{"formula": "KNiAtO6", "sg": "P312", "xc": "ML-DFT (r2SCAN)", "maximum energy harvesting figure of merit [GPa]": 0.9}
{"formula": "Zn0.75Mg0.25S0.3125Te0.6875/In0.6875Al0.3125As0.125P0.875 on InP(001)", "xc": "ML-HSE06 with spin–orbit coupling", "estimated Eg(In0.6875Al0.3125As0.125P0.875) [eV]": 1.8}
{"formula": "Hf4Mn3Al7W", "sg": "P3m1, trigonal", "xc": "ML-DFT (r2SCAN)", "CIE L*": 78}
{"formula": "BaSn4Mg6", "sg": "P-6m2", "xc": "ML-DFT (r2SCAN)", "second-order elastic constant C11 [GPa]": 78}
{"formula": "Ti6MoCo5", "sg": "Cmmm, orthorhombic", "xc": "ML-DFT (r2SCAN)", "magnetization M [μ_B/atom]": 0.31}
{"formula": "Zr4Ir", "sg": "I4/m", "xc": "ML-DFT (r2SCAN)", "real relative permittivity (n² − k²) at 633 nm": -4}
{"formula": "Mn4NaPdCu2", "sg": "P-1, triclinic", "xc": "ML-DFT (r2SCAN)", "cell volume per atom [Å3/atom]": 16}
{"formula": "BaNaCr2Mo2O10", "sg": "Cmcm, orthorhombic", "xc": "ML-hybrid DFT (HSE06)", "estimated direct gap Eg^dir [eV]": 1.8}
{"formula": "TiPtZn", "sg": "Pnma, orthorhombic", "xc": "ML-DFT (r2SCAN)", "interband imaginary permittivity ε″ at 0.75 eV": 47}
{"formula": "Ge10Te5Se6S4", "sg": "Cc", "xc": "ML-r2SCAN+rVV10", "vibrational free energy at 298 K [meV/atom]": -40}
{"formula": "BaNpS2", "sg": "R-3m, rhombohedral", "xc": "ML-r2SCAN+rVV10", "unscreened Drude ħω_p [eV]": 2.8}
{"formula": "MnWO5", "sg": "P-421m, tetragonal", "xc": "ML-r2SCAN+rVV10", "FM stabilisation energy against the most favourable competing order [meV per magnetic atom]": -25}